* Zr5B3Se (space group P63/mcm): ML-r2SCAN meta-GGA interband ε2 (0.75 eV) 30.0
* HfNi56Pt7 (space group I4/mmm): ML-r2SCAN meta-GGA interband ε2 (0.75 eV) 59